Machine-learning estimates, not calculations

Crystal	Theory	W_sep [J/m^2]
I4/mcm Ta2B(101)/I4/mmm Gd2BiO2(101) junction	ML-predicted r2SCAN+rVV10	2.57